# ML estimates for materials that may not exist

Ni4 Rh3 Sn1 Sr2 (space group P-4m2, No. 115) was studied in ML-r2SCAN, where its reflectance (550 nm) equals 57 %.

Within ML-r2SCAN, Rh1 V3 Zr2 (space group R-3m, No. 166) is found to have a reflectance (550 nm) of 62 %.

Within ML-r2SCAN, Fe1 Si36 W17 (space group P4/mmm, No. 123) is found to have a reflectance (550 nm) of 47 %.

Au1 P3 (space group P4/nbm, No. 125) was studied in ML-r2SCAN, where its reflectance (550 nm) equals 44 %.

Al15 Ca1 Si4 (space group P4/mmm, No. 123) was studied in ML-r2SCAN, where its reflectance (550 nm) equals 84 %.

Within ML-r2SCAN, Er2 Mo2 Pt13 Si2 Zn1 (space group Pmm2, No. 25) is found to have a reflectance (550 nm) of 58 %.

Ag1 La1 Ru1 (space group C2/m, No. 12) was studied in ML-r2SCAN, where its reflectance (550 nm) equals 55 %.

Al3 Co3 Nb2 Yb1 (space group P63/mmc, No. 194) was studied in ML-r2SCAN, where its reflectance (550 nm) equals 56 %.

Within ML-r2SCAN, Sc4PtSe3 (space group I4/mmm) is found to have a reflectance (550 nm) of 28 %.

Ca3 Sn4 Te8 (space group C2/m, No. 12) was studied in ML-r²SCAN+rVV10, where its reflectance (550 nm) equals 42 %.

Co1 Ga1 Ir1 Ni1 (space group F-43m, No. 216) was studied in ML-r2SCAN, where its reflectance (550 nm) equals 57 %.

BaCe5 (space group P4/mmm) was studied in ML-r2SCAN, where its reflectance (550 nm) equals 66 %.

Co1 Cu2 La4 Rh1 (space group R-3m, No. 166) was studied in ML-r2SCAN, where its reflectance (550 nm) equals 55 %.

Within ML-r2SCAN, In2 Mn1 V3 (space group R-3m, No. 166) is found to have a reflectance (550 nm) of 52 %.

Bi1 Si2 Te3 Y6 (space group C2/m, No. 12) was studied in ML-r²SCAN+rVV10, where its reflectance (550 nm) equals 36 %.

Ga1 Pd23 Pt15 Ta3 (space group C2/m, No. 12) was studied in ML-r2SCAN, where its reflectance (550 nm) equals 66 %.

Within ML-r2SCAN, Al1 Co1 Mn1 Ru1 (space group F-43m, No. 216) is found to have a reflectance (550 nm) of 54 %.

Nb3 P1 S1 Se2 U1 (space group P3m1, No. 156) was studied in ML-r²SCAN+rVV10, where its reflectance (550 nm) equals 44 %.

Within ML-r2SCAN, Ge2 Pd1 Sb2 Sc1 (space group P4mm, No. 99) is found to have a reflectance (550 nm) of 60 %.

Within ML-r2SCAN, As1 Pd1 V1 (space group Pca21, No. 29) is found to have a reflectance (550 nm) of 52 %.

Hf1 Mg1 Pt4 (space group F-43m, No. 216) was studied in ML-r2SCAN, where its reflectance (550 nm) equals 57 %.

Within ML-r2SCAN, Au1 Co1 Sr1 (space group Imma, No. 74) is found to have a reflectance (550 nm) of 56 %.

In4 Mg3 Zn4 (space group Immm, No. 71) was studied in ML-r2SCAN, where its reflectance (550 nm) equals 82 %.

Within ML-r²SCAN+rVV10, S6 Ta1 V2 (space group C2/m, No. 12) is found to have a reflectance (550 nm) of 39 %.